Machine-learning estimates, not calculations

Q: What does ML-HSE06 give for the interstitial W atom in charge state 0 in GaN [P63mc] (wurtzite)?
A: The migration enthalpy is 1.66 eV.

Q: What does ML-estimated HSE06 give for the N_Te–V_Te complex in the -1 charge state in zinc-blende CdTe?
A: The activation energy for migration is 2.14 eV.